Estimates for ideal, clean interfaces

an orthorhombic Cu$_{3}$Sn(001)/orthorhombic W$_{2}$C(111) stack was studied in ML-r2SCAN+rVV10, where its work per unit area to separate the interface into two free surfaces equals 3.29 J m⁻².

Pm-3m SrTl(100) on Pnma FeB(110) was studied in ML-r2SCAN+rVV10, where its work per unit area to separate the interface into two free surfaces equals 1.81 J m⁻².